Au$_4$Fe$_4$Ga$_8$LaCa$_3$ [C2] | ML-DFT (r2SCAN) | free-carrier plasma frequency 2.25 eV
Ra3ZnSb2S9 [P63/mmc], neutral S vacancy, S-rich | ML-DFT (r2SCAN) | E$_f$ 0.65 eV